Approximate values: calculated results with some random noise added.

When tin substituting for gallium paired with silicon substituting for gallium in gallium(III) nitride is treated with approximate DFT-HSE06, the binding energy Eb for neutral defects (isolated defects minus complex) is about -0.09 eV.
The approximate DFT-HSE06 binding energy Eb for neutral defects (isolated defects minus complex) for silicon substituting for zirconium paired with fluorine substituting for oxygen in m-zirconium oxide is 0.71 eV.
The value we adopt for the approximate DFT-HSE06 binding energy Eb for neutral defects (isolated defects minus complex) of zinc substituting for gallium paired with indium substituting for gallium in gallium(III) nitride is 0.58 eV.
The approximate DFT-HSE06 binding energy Eb for neutral defects (isolated defects minus complex) for O on Se's site next to a vacancy of W in 2H-WSe2 (P63/mmc) is about 0.6 eV.
Approximate DFT-HSE06 predicts the binding energy Eb for neutral defects (isolated defects minus complex) for hafnium substituting for zirconium paired with chlorine substituting for oxygen in monoclinic zirconium oxide to be -0.29 eV.
The approximate DFT-HSE06 prediction for the binding energy Eb for neutral defects (isolated defects minus complex) of silicon substituting for aluminum paired with silicon substituting for aluminum in rhombohedral perovskite lanthanum aluminum oxide is -0.42 eV.
Going by approximate DFT-HSE06, the binding energy Eb for neutral defects (isolated defects minus complex) for S on P's site next to Se on P's site in zinc-blende InP (F-43m) should be 0.37 eV.
The predicted binding energy Eb for neutral defects (isolated defects minus complex) for N on O's site next to interstitial H in cubic Sc2O3 (Ia-3), using approximate DFT-HSE06, is about 4.7 eV.
